Values estimated by a neural network for known or invented materials.

ML-RPBE gives the (10-10) surface of hexagonal TaW7C4 (P-6) a RPBE adsorption energy of CO of -2.05 eV. ML-DFT (r2SCAN) gives the (001) surface of V4Au2C3 (C2/m) a WF of 4.65 eV.